Pm-3m Ni3Ge(110) on C2/m Zn2V2O7(021) | ML-r2SCAN+rVV10 with HSE06 band edges (remark: this method failed a lab check) | φBn 0.40 eV
Ho (10-10) contact on CrN (100) | ML-r2SCAN+rVV10 with HSE06 band edges (remark: this method failed a lab check; 4f levels left out) | φBn 0.49 eV
TaB2 (0001) contact on SmSF (001) | ML-r2SCAN+rVV10 with HSE06 band edges (remark: this method failed a lab check; 4f levels left out) | φBn -0.29 eV
Nb3Si (110) contact on Ba2TiSi2O8 (110) | ML-r2SCAN+rVV10 with HSE06 band edges (remark: this method failed a lab check) | φBn 1.20 eV
In (110) contact on CsAuCl3 (001) | ML-r2SCAN+rVV10 with HSE06 band edges (remark: this method failed a lab check) | φBn 0.03 eV
Ag (100) contact on Gd3BiO3 (100) | ML-r2SCAN+rVV10 with HSE06 band edges (remark: this method failed a lab check; 4f levels left out) | φBn 0.95 eV
Ti2AlC (0001) contact on Mg2Si (111) | ML-r2SCAN+rVV10 with HSE06 band edges (remark: this method failed a lab check) | φBn -0.18 eV
tetragonal MoO2 (100) contact on Sb2TeSe2 (0001) | ML-r2SCAN+rVV10 with HSE06 band edges (remark: this method failed a lab check) | φBn 0.57 eV